Within ML-r2SCAN, Zn₆Cu₇Ga₁₆ (No. 225) is found to have a predicted band gap of 0.00 eV.
Cs₂LiNpGe₂Cl₁₁ (No. 163) was studied in ML-r2SCAN+rVV10, where its mean electron effective mass equals 35 m_e.
Within an ML model of the study of adsorption in HSE06+D4 (starting from r2SCAN's structures), the (210) surface plane of ThGe (No. 62) is found to have an adsorption energy of O by HSE06+D4 of -2.31 eV.
A S vacancy defect (Vac_S) in Mg₂HgSnTe₃S (No. 8) (in the growth limit that most favours this defect) was studied in ML-r2SCAN+rVV10 with HSE06 band edges (remark: further charges may be stable), where its formation energy with Fermi level in mid gap equals 1.58 eV.
Within ML-HSE06 + SOC, the junction between InGaAs (In content 12.5%) and HgZnS (Hg content 31.25%), pseudomorphic on GaAs(001) (remark: this method failed a lab check) is found to have an electron barrier from the first layer into the second of -0.25 eV.
CaTcB₂ (No. 62) was studied in ML-r2SCAN, where its bulk modulus equals 133 GPa.
Within ML-r2SCAN, the (151) surface plane of GeSc₂O₄ (No. 65) is found to have an adsorption energy of H by r2SCAN of 0.50 eV.
The (031) surface of Dy3Si6Sn5 (Immm) was studied in ML-r2SCAN+rVV10, where its surface energy equals 0.97 J/m2.
Within ML-r2SCAN+rVV10, Pmc21 AlInN2(100) [wurtzite (11-20)] on I-42d CuGaSe2(110) (remark: this method failed a lab check) is found to have a work of separation of 1.18 J/m².
Within ML-r2SCAN, AuPtSn₂ (No. 26) is found to have a bulk modulus of 108 GPa.
ZrN2O5 (P2) was studied in ML-r2SCAN+rVV10, where its formation energy equals -1.46 eV/atom.
MoNi₁₄Si (No. 123) was studied in ML-r2SCAN, where its plasma frequency equals 2.77 eV.
the tetragonal AgGaS₂(101)/tetragonal CdZnTe₂(100) [zincblende (110)] heterointerface was studied in ML-r2SCAN+rVV10 with HSE06 band edges, where its valence offset (film less substrate) equals -0.72 eV.
Within ML-r2SCAN, the (011) surface of Li4O (C2/c) is found to have a surface energy of 0.46 J/m2.
hafnium monosilicide (No. 62) was studied in ML-r2SCAN, where its phonon-limited resistivity at 300 K equals 18.7 μΩ cm.
Within ML-r2SCAN+rVV10, In₁₃.₆Sn₁₀.₇Ge₈.₈Zn₃.₇O₆₃.₂ glass (remark: a learned potential made the glass) is found to have a formation energy of -1.75 eV/atom.
a hexagonal PdTe(10-10)/orthorhombic BaTiO₃(100) Schottky contact was studied in ML-r2SCAN+rVV10 with HSE06 band edges (remark: this method failed a lab check), where its electron barrier equals 1.18 eV.
tetragonal Ba₄Sb₂O(101) on InSe(0001) [P6₃/mmc] was studied in ML-r2SCAN+rVV10 (remark: this method failed a lab check), where its work of separation equals 0.44 J/m².
HfGeTe (No. 129) was studied in ML-r2SCAN, where its plasma frequency equals 3.67 eV.
Y₂FeZn (No. 123) was studied in ML-r2SCAN, where its phonon-limited resistivity at 300 K equals 40.4 μΩ cm.
AlBN glass (atomic ratio Al:B:N = 27:34:39, density 1.903 g/cm³) was studied in ML-r2SCAN+rVV10 (remark: a learned potential made the glass), where its formation energy equals -1.02 eV/atom.
Within ML-r2SCAN+rVV10, amorphous As28Si9Te33Se30 (remark: a learned potential made the glass) is found to have a formation energy of -0.04 eV/atom.
Within ML-r2SCAN, CsRbBa₂Hf₂Ta₂O₁₂ (No. 51) is found to have a mean electron effective mass of 0.54 m_e.
Ga₂SeS₅ (No. 1) was studied in ML-r2SCAN+rVV10, where its formation energy equals -0.43 eV/atom.